Surrogate-model predictions

* Pm-3m ThRh3(100) on P21/c NdSe2(100): ML-estimated r2SCAN+rVV10 (remark: this method failed a lab check: work of separation) work of separation per unit area 2.88 J/m²
* Rh (111) deposited on HfB2 (10-11): ML-estimated r2SCAN+rVV10 work of separation per unit area 4.76 J/m²
* Nb3Au (100) deposited on Nb3Ge (110): ML-estimated r2SCAN+rVV10 work of separation per unit area 4.69 J/m²
* Li-terminated γ-LiAlO2-structured LiAlO2 (101)/Pb (001) interface: ML-estimated r2SCAN+rVV10 (remark: this method failed a lab check: a work of adhesion's change between two substrates) interface separation energy 0.35 J/m²
* P-3m1 SiTe2(01-11) on Pmn21 Cu2ZnSiS4(110): ML-estimated r2SCAN+rVV10 (remark: this method failed a lab check: work of separation) work of separation per unit area 0.27 J/m²
* P6/mmm ThIr5(0001) on Pm-3m Na3OCl(100): ML-estimated r2SCAN+rVV10 (remark: this method failed a lab check: work of separation) work of separation per unit area 1.94 J/m²
* Tc (10-10) deposited on TiTc (100): ML-estimated r2SCAN+rVV10 work of separation per unit area 5.37 J/m²
* HoRh (110) deposited on V3Sb (100): ML-estimated r2SCAN+rVV10 work of separation per unit area 3.42 J/m²
* LuIr2 (100) deposited on SrO (100): ML-estimated r2SCAN+rVV10 (remark: this method failed a lab check: work of separation) work of separation per unit area 1.87 J/m²
* Au (111) deposited on LaCuO2 (11-20): ML-estimated r2SCAN+rVV10 (remark: this method failed a lab check: work of separation) work of separation per unit area 1 J/m²
* P-6m2 WN(0001) on Immm CsS(010): ML-estimated r2SCAN+rVV10 (remark: this method failed a lab check: work of separation) work of separation per unit area 1.67 J/m²
* scheelite-structured SrMoO4 (112)/Cu (001) interface: ML-estimated r2SCAN+rVV10 (remark: this method failed a lab check: a work of adhesion's change between two substrates) interface separation energy 0.83 J/m²
* Cu (110) deposited on NbSe2 (0001): ML-estimated r2SCAN+rVV10 work of separation per unit area 1.61 J/m²
* LaMg (100) deposited on Hf3Si2 (100): ML-estimated r2SCAN+rVV10 work of separation per unit area 2.4 J/m²
* MgGeAs2 (001) deposited on Li3TaO4 (001): ML-estimated r2SCAN+rVV10 work of separation per unit area 0.67 J/m²
* CuAl2 (211) deposited on AuI (001): ML-estimated r2SCAN+rVV10 (remark: this method failed a lab check: work of separation) work of separation per unit area 0.44 J/m²